## Ra$_{2}$(NH$_{3}$)B$_{2}$N$_{2}$F$_{4}$ [P3]
ML-HSE06 with spin-orbit coupling where it matters, averaged at 300 K, over all directions results
average effective mass of holes with the HSE06 hybrid functional: 2.4 mₑ